Task: estimate the ML-DFT-r2SCAN result for a (3 1 0)-oriented surface of Ti₄Mo₂Al₃C₃ (C2/c, no. 15).
Answer: r2SCAN Ead(OOH) 1.67 eV

Task: estimate the ML-r2SCAN+rVV10 with HSE06 band edges result for monolayer WSe₂ in contact with Cu (111) (remark: this method failed a lab check).
Answer: electron injection barrier 0.65 eV

Q: What does ML-DFT-r2SCAN give for Ca at infinite dilution in Sn (Im3̄m, no. 229)?
A: The enthalpy of dissolution of the solute from its elemental form is -1.23 eV.

Task: estimate the ML-DFT-r2SCAN result for K₂BaHfW₂O₉ (P3m1, no. 156).
Answer: estimated bandgap energy 0.00 eV

Q: What does ML-DFT-r2SCAN give for Sr₃Tm₂Si₅ (P2₁/m, no. 11)?
A: The electron-phonon resistivity at 300 K is 70 micro-ohm cm.

Task: estimate the ML-DFT-r2SCAN result for As in Ni at 800 K.
Answer: GB segregation free energy -0.62 eV

Q: What does ML-r2SCAN+rVV10 give for K₂AlBi₂S₇ (C2/m, no. 12)?
A: The effective mass (holes) is 1.89 m_0.

Task: estimate the ML-DFT-r2SCAN result for B in Al at 850 K.
Answer: GB segregation free energy -0.76 eV

Task: estimate the ML-HSE06 + spin-orbit coupling result for In₀.₃₁₂₅Ga₀.₆₈₇₅As₀.₇₅Sb₀.₂₅/InAs₀.₆₈₇₅P₀.₃₁₂₅ on a (001) GaSb substrate (remark: this method failed a lab check).
Answer: valence band discontinuity ΔEv (positive if higher in the first layer) 0.42 eV

Task: estimate the ML-DFT-PBEsol result for a (1 0 3)-oriented surface of Sc₃Cu₄Sn₇Ge₇ (Immm, no. 71).
Answer: surface energy 0.75 J/m^2

Q: What does ML-DFT-r2SCAN give for a (1 0 2)-oriented surface of SrMgAsF (P4/nmm, no. 129)?
A: The ionization potential is 3.79 eV.

Task: estimate the ML-r2SCAN+rVV10 result for a-Si₀.₅₈Al₀.₄₂O₀.₇₈₆N₀.₆₆₉ (remark: a learned potential made the glass).
Answer: mass density (ρ) 2.92 g/cm^3

Q: What does ML-r2SCAN+rVV10 give for a-Al₀.₅₇Si₀.₄₃O₀.₉₄₉N₀.₅₁₁ (remark: a learned potential made the glass)?
A: The mass density (ρ) is 2.95 g/cm^3.

Q: What does ML-DFT-r2SCAN give for LuCu₃Au₈ (Pm3̄m, no. 221)?
A: The elastic shear modulus is 23.1 GPa.

Q: What does ML-r2SCAN+rVV10 with HSE06 band edges give for a Na (110) coating on La₂SiO₅ (1̄01)?
A: The electron injection barrier is 1.47 eV.

Task: estimate the ML-DFT-r2SCAN result for a-(Ta₂O₅)₀.₂₅₈(Al₂O₃)₀.₂₅₈(SiO₂)₀.₄₈₅ (remark: a learned potential made the glass).
Answer: formation energy -2.98 eV/atom

Q: What does ML-DFT-HSE06 give for Na₃Ca₂UTe₆ (C2/m, no. 12)?
A: The high-frequency relative permittivity is 6.53.

Task: estimate the ML-DFT-r2SCAN result for YRh in contact with Ga₂AsSb (001).
Answer: interfacial energy γ -0.31 J/m^2

Q: What does ML-r2SCAN+rVV10 give for Ta2RuS6 (Cm) (temperature: 300)?
A: The average lattice thermal conductivity κL at 300 K without isotope scattering (Boltzmann transport equation, r2SCAN) is 34 W/m-K.

Task: estimate the ML-r2SCAN with HSE06 band edges result for RhGe in contact with ZnO (0001̄) (remark: this method failed a lab check).
Answer: electron injection barrier 0.06 eV

Task: estimate the ML-r2SCAN+rVV10 result for CsH (100) on top of OsSi (100) (remark: this method failed a lab check).
Answer: separation work 1.51 J/m^2

Task: estimate the ML-r2SCAN+U+rVV10 result for Ti/Te site exchange in TiMoTeO₆ (P2₁2₁2, no. 18) (charge: 0).
Answer: formation energy of a close antisite pair 1.75 eV

Q: What does ML-r2SCAN+rVV10 give for YSe (100) on top of HgCdO₂ (100) (remark: this method failed a lab check)?
A: The separation work is 2.86 J/m^2.

Q: What does ML-r2SCAN+D3 give for amorphous Ge16Sb24Te60 (remark: a learned potential made the glass)?
A: The estimated band gap excluding tail states is 0.95 eV.